ML-r2SCAN predicts that a-P₅₈C₃₀H₁₂ (density 2.222 g/cm³) (remark: a learned potential made the glass) has a static dielectric constant of 12.5.
ML-r2SCAN gives a-Al₄₂As₅₈ (remark: a learned potential made the glass) a static dielectric constant of 13.0.
ML-r2SCAN gives amorphous Sn71In20Ga6Zr3 oxide (remark: a learned potential made the glass) a static dielectric constant of 15.0.
ML-r2SCAN gives amorphous 81.4SiO₂·7.9B₂O₃·5.1P₂O₅·5.6GeO₂ (remark: a learned potential made the glass) a static dielectric constant of 3.87.
ML-r2SCAN gives a-Ga₂₃P₃₉Te₂₈Se₁₀ (remark: a learned potential made the glass) a static dielectric constant of 16.6.
ML-r2SCAN gives a-(In₂O₃)₀.₄₃₉(Ga₂O₃)₀.₄₃(SnO₂)₀.₁₃₁ (remark: a learned potential made the glass) a static dielectric constant of 14.1.
ML-r2SCAN predicts that a-Ti₀.₆₆La₀.₃₄O₀.₇₃₂N₀.₇₃₂ (remark: a learned potential made the glass) has a static dielectric constant of 30.6.
ML-r2SCAN gives a-Si₀.₅₉Y₀.₂Mg₀.₁₁Al₀.₁O₀.₆₉₆N₀.₆₉₆ (remark: a learned potential made the glass) a static dielectric constant of 10.6.
ML-r2SCAN gives a-Al₀.₅₇Si₀.₄₃O₁.₃₃₄N₀.₂₅₄ (remark: a learned potential made the glass) a static dielectric constant of 7.13.
ML-r2SCAN gives amorphous 25La₂O₃·48.8WO₃·26.2SiO₂ (remark: a learned potential made the glass) a static dielectric constant of 12.9.
ML-r2SCAN gives amorphous Ta77Zr23 oxide (remark: a learned potential made the glass) a static dielectric constant of 19.8.
ML-r2SCAN gives amorphous Ti45Nb28La27 oxide (remark: a learned potential made the glass) a static dielectric constant of 26.4.
ML-r2SCAN predicts that amorphous 56.2Al₂O₃·25SiO₂·18.8TiO₂ (remark: a learned potential made the glass) has a static dielectric constant of 9.0.
ML-r2SCAN gives amorphous 55.3SnO₂·25.8Ga₂O₃·18.9ZnO (remark: a learned potential made the glass) a static dielectric constant of 13.5.
ML-r2SCAN gives amorphous Ta57Zr24Fe19 oxide (remark: a learned potential made the glass) a static dielectric constant of 19.3.
ML-r2SCAN gives amorphous 66ZnO·34CaO (remark: a learned potential made the glass) a static dielectric constant of 12.7.
ML-r2SCAN gives amorphous P52Mo27Y21 oxide (remark: a learned potential made the glass) a static dielectric constant of 9.0.
ML-r2SCAN gives amorphous La49Ti34Zr17 oxide (remark: a learned potential made the glass) a static dielectric constant of 24.4.
ML-r2SCAN predicts that amorphous 36.8Al₂O₃·34.2In₂O₃·29.1ZrO₂ (remark: a learned potential made the glass) has a static dielectric constant of 14.0.
ML-r2SCAN gives a-Hf₀.₆₆Ge₀.₃₄O₀.₈N₀.₈ (remark: a learned potential made the glass) a static dielectric constant of 19.8.
ML-r2SCAN predicts that a-Ge₂₄Si₃₀Se₄₆ (remark: a learned potential made the glass) has a static dielectric constant of 11.4.
ML-r2SCAN predicts that amorphous 68.1Ta₂O₅·16.8TeO₂·15.1SiO₂ (remark: a learned potential made the glass) has a static dielectric constant of 16.9.
ML-r2SCAN gives a-Sr₀.₅₁Al₀.₄₉O₀.₇₄₄N₀.₃₃₄ (remark: a learned potential made the glass) a static dielectric constant of 12.6.
ML-r2SCAN predicts that a-Si₀.₆₉Al₀.₂₂B₀.₀₉O₁.₀₄₁N₀.₅₃₆ (remark: a learned potential made the glass) has a static dielectric constant of 6.04.